Machine-learning estimates.

When Pb₂GeO₄ in P6₃ is calculated with ML-r2SCAN+U, the volume is 17.8 Å³/atom.
We ran ML-r²SCAN on Ca3Ir2Zn in R-3c and found that its highest plasma frequency is 4.85 eV.
When Ga₃Sr₃Ge₂SbO₁₄ in P321 is calculated with ML-r2SCAN shifted to the HSE06 gap, the refractive index at 589 nm (across c) is 1.78.
When Mg6NiO8 in Fm-3m is calculated with ML-r²SCAN, the Curie Weiss temperature is -21 K.
We ran ML-r²SCAN on WInScBaCs₄S₉ in R3m and found that its density is 4.05 g/cm³.
We ran ML-r2SCAN+rVV10 on Ti₂Te₃S₃ in Cmm2 and found that its vibrational free energy (50 K) is 34.0 meV/atom.
We ran ML-r2SCAN+rVV10 on Ca₃Ag₂Se₄ in C2/m and found that its transverse sound speed is 2.23 km/s.
We ran ML-r2SCAN+U on MoMnCa₂O₆ in P2₁/c and found that its largest spin moment within a sphere is 4.16 μB.
We ran ML-r²SCAN on Ho2CoP2Ir4Rh5 in P4/mmm and found that its wavelength (dip in reflectance) is 534 nm.
We ran ML-r²SCAN on LaZrIr2In in I-4m2 and found that its resistivity times mean free path is 16.8 ×10⁻¹⁶ Ω m².
When O_N in Ga₂ZnGeN₄ in I4̄2m is calculated with ML-DD-RSH-CAM (remark: further charges may be stable), the transition level below conduction band (0/-1) is 0.01 eV.
We ran ML-r²SCAN on Zr₂GeAs₂ in P6₃/mmc and found that its unscreened plasma energy of free electrons is 3.63 eV.
We ran ML-r²SCAN on W₃MoSr₄O₁₆ in Imm2 and found that its ionic permittivity is 9.2.
We ran ML-r2SCAN and r2SCAN+rVV10 on Zn₂CdMn₂Se₅ in Imm2 and found that its ionic permittivity is 2.97.
We ran ML-r²SCAN on ZnPdY₂ in Amm2 and found that its states at Fermi level is 0.77 per eV per atom.
We ran ML-r²SCAN on Ga₄NiRu₃ in P4/mmm and found that its longitudinal sound speed is 5.81 km/s.